# Neural-network predictions (not calculations)

We ran ML-r2SCAN+rVV10 and r2SCAN on NdTeCl in P4/nmm and found that its electron Frohlich coupling is 0.92.
We ran ML-r2SCAN+rVV10 and r2SCAN on Dy2TeS2 in Pnma and found that its electron Frohlich coupling is 1.03.